Rough figures, taken from calculations and perturbed at random.

With approximate HSE06+SOC, the VBO (InAs − Al0.4375Ga0.5625Sb) for InAs/AlGaSb (Al content 43.75%) on Al0.4375Ga0.5625Sb(001) is -0.54 eV.
The VBO (In0.1875Ga0.8125As0.8125Sb0.1875 − GaAs0.625Sb0.375) for In0.1875Ga0.8125As0.8125Sb0.1875/GaAsSb (Sb content 37.5%) on AlP0.4375Sb0.5625(001), according to approximate HSE06+SOC, is about -0.18 eV.
This section concerns InAsSb (Sb content 6.25%)/AlGaSb (Al content 18.75%) on InAs(001), whose VBO (InAs0.9375Sb0.0625 − Al0.1875Ga0.8125Sb) in approximate HSE06+SOC is -0.54 eV.
What does approximate HSE06+SOC give for the VBO (InAs0.4375P0.5625 − In0.1875Al0.8125As) of InAsP (P content 56.25%)/InAlAs (In content 18.75%) on InP(110)? 0.20 eV.
Entry for β-(Al0.625Ga0.375)2O3/β-(Al0.25Ga0.75)2O3 on β-Ga2O3(010) (remark: this method failed a lab check: barrier for holes): approximate dielectric-dependent hybrid+SOC VBO (β-Al1.25Ga0.75O3 − β-Al0.5Ga1.5O3) = about -0.10 eV.
In the approximate HSE06+SOC description of GaPSb (Sb content 50%)/MgSe on InP(110), the VBO (GaP0.5Sb0.5 − MgSe) is about 2.2 eV.
According to approximate HSE06+SOC, the VBO (Zn0.0625Cd0.0625Mg0.875S − Ge) for Zn0.0625Cd0.0625Mg0.875S/Ge on Ge(110) equals about -3.14 eV.
Approximate HSE06+SOC VBO (MgS0.25Se0.75 − ZnS0.5625Te0.4375) for MgSSe (Se content 75%)/ZnSTe (Te content 43.75%) on InP(001): -1.31 eV.
In the approximate HSE06+SOC description of Si0.28125Ge0.59375Sn0.125/Ge on Ge(001), the VBO (Si0.28125Ge0.59375Sn0.125 − Ge) is about -0.26 eV.
For In0.125Al0.875As/In0.3125Ga0.6875P on GaAs(110), the VBO (In0.125Al0.875As − In0.3125Ga0.6875P) at the approximate HSE06+SOC level of theory is about -0.21 eV.
Note that the approximate HSE06+SOC VBO (In0.0625Ga0.9375As0.75P0.25 − In0.375Ga0.625As0.0625P0.9375) for In0.0625Ga0.9375As0.75P0.25/In0.375Ga0.625As0.0625P0.9375 on GaAs(110) is about 0.26 eV.
Approximate HSE06+SOC | InAs/InAs0.6875P0.3125 on InAs(001) | VBO (InAs − InAs0.6875P0.3125) | -0.04 eV
